ML-r2SCAN gives Ti6Ga5 in P63/mmc a Poisson's ratio ν of 0.232.